compound & theory & valence offset (film less substrate) [eV] \\
\hline
Fm-3m CaS(100) on P42/nmc ZrO2(101) & ML-r²SCAN+rVV10 with HSE06 band edges & 2.24 \\